Estimated by a model fitted to DFT

Task: estimate the estimated HSE06 result for the Fe_Hf-Na_Hf complex in HfO2 (Pca21).
Answer: binding energy of the pair in charge state -1 0.71 eV